Estimates from a network trained on simulations (not simulated directly).

Within ML-DFT-HSE06, interstitial oxygen in B5 O12 Y3 in Pmna, No. 53 (remark: further charges may be stable) is found to have a (1+/0) defect level above the top of the valence band of 0.92 eV.

A substitutional bromine impurity at the oxygen site in Ca1 O7 P2 Pt1 in Imma, No. 74 was studied in ML-r²SCAN with HSE06 band edges (remark: further charges may be stable), where its (1+/0) defect level above the top of the valence band equals 1.06 eV.

Within ML-r²SCAN with HSE06 band edges, a substitutional magnesium impurity at the tungsten site in O4 S1 Sr2 W1 in P2/c, No. 13 (remark: further charges may be stable) is found to have a (1+/0) defect level above the top of the valence band of 0.72 eV.

Within ML-DFT-HSE06, a substitutional nitrogen impurity at the sulfur site in Ba2 S4 Ti1 in Pnma, No. 62 (remark: further charges may be stable) is found to have a (1+/0) defect level above the top of the valence band of 0.84 eV.

A silicon-on-nitrogen antisite in Ca1 N2 Si1 in P2$_1$/c, No. 14 was studied in ML-r²SCAN with HSE06 band edges (remark: further charges may be stable), where its (1+/0) defect level above the top of the valence band equals 1.34 eV.

Within ML-r²SCAN with HSE06 band edges, a germanium-on-tin antisite in Ge1 S8 Sn3 in Immm, No. 71 (remark: further charges may be stable) is found to have a (1+/0) defect level above the top of the valence band of 0.13 eV.

Within ML-r²SCAN with HSE06 band edges, B on O's site in GaVO4 in I41/a (remark: further charges may be stable) is found to have a (1+/0) defect level above the top of the valence band of 2.82 eV.

Within ML-r²SCAN with HSE06 band edges, an oxygen-site vacancy in Cr1 Mg1 O4 in Cmcm, No. 63 (remark: further charges may be stable) is found to have a (1+/0) defect level above the top of the valence band of 2.85 eV.

Within ML-r²SCAN with HSE06 band edges, As on S's site in MgS in Fm-3m (remark: further charges may be stable) is found to have a (1+/0) defect level above the top of the valence band of 0.93 eV.

Interstitial Mg in SrMg2As2 in P-3m1 was studied in ML-r²SCAN with HSE06 band edges (remark: further charges may be stable), where its (1+/0) defect level above the top of the valence band equals 1.86 eV.

Within ML-r²SCAN with HSE06 band edges, a substitutional iron impurity at the cadmium site in Cd1 O2 Zn1 in Pmc2$_1$, No. 26 (remark: further charges may be stable) is found to have a (1+/0) defect level above the top of the valence band of 1.63 eV.

Within ML-r²SCAN+rVV10 with HSE06 band edges, a hydrogen interstitial in As2 Ba2 Ge1 in P2$_1$/c, No. 14 (remark: further charges may be stable) is found to have a (1+/0) defect level above the top of the valence band of 0.39 eV.